Estimated by a model fitted to DFT

Calculations on rhombohedral RbTmO2(10-14) deposited on trigonal HfSe2(0001) with surrogate r2SCAN+rVV10 yield a work of separation of 0.4 J/m².
Calculations on Fm-3m VN(100) on Fd-3m ScNi2(110) with surrogate r2SCAN+rVV10 yield a work of separation of 2.8 J/m².
Calculations on P63/mmc Cr2AlC(0001) on I-4 Zr3Te(101) with surrogate r2SCAN+rVV10 yield a work of separation of 3.4 J/m².
With surrogate r2SCAN+rVV10, we obtain for Ni(001) on ZnTiO3(0001) (ilmenite structure) (remark: this method failed a lab check: a work of adhesion's change between two substrates) a work of separation of 1.4 J/m².
Calculations on Pm-3m NbRh3(110) on I-42d CuGaS2(110) with surrogate r2SCAN+rVV10 (remark: this method failed a lab check: work of separation) yield a work of separation of 3 J/m².
With surrogate r2SCAN+rVV10, we obtain for tetragonal NbP(001) deposited on HfO2(010) [Pbca] (remark: this method failed a lab check: work of separation) a work of separation of 3.1 J/m².
Calculations on P63/mmc Mg(10-10) on Fd-3m HfMo2(100) with surrogate r2SCAN+rVV10 yield a work of separation of 2.8 J/m².
With surrogate r2SCAN+rVV10, we obtain for trigonal IrGe4(10-11) deposited on tetragonal OsAl2(001) (remark: this method failed a lab check: work of separation) a work of separation of 2.6 J/m².
Calculations on hexagonal Dy(0001) deposited on hexagonal Os(0001) with surrogate r2SCAN+rVV10 yield a work of separation of 4.2 J/m².
With surrogate r2SCAN+rVV10, we obtain for orthorhombic Cs2Se3(110) deposited on cubic GaAs(111)B a work of separation of 0.9 J/m².
With surrogate r2SCAN+rVV10, we obtain for cubic Ac(111) deposited on TiSi2(001) [Fddd] a work of separation of 2.3 J/m².
With surrogate r2SCAN+rVV10, we obtain for Fm-3m Ca(110) on P4/nmm SrHCl(001) (remark: this method failed a lab check: work of separation) a work of separation of 0.2 J/m².
Calculations on P21/c As2S3(010) on Ama2 Sr2SnS4(010) with surrogate r2SCAN+rVV10 yield a work of separation of 0.4 J/m².
Calculations on tetragonal TaO2(100) deposited on orthorhombic MgTi2O5(001) with surrogate r2SCAN+rVV10 (remark: this method failed a lab check: work of separation) yield a work of separation of 1.9 J/m².
With surrogate r2SCAN+rVV10, we obtain for Zr(0001) on a LaScO3(100) (orthorhombic perovskite type) substrate (remark: this method failed a lab check: a work of adhesion's change between two substrates) a work of separation of 2.2 J/m².
Calculations on orthorhombic ScGe2(010) deposited on hexagonal Pt2B(0001) with surrogate r2SCAN+rVV10 yield a work of separation of 3.4 J/m².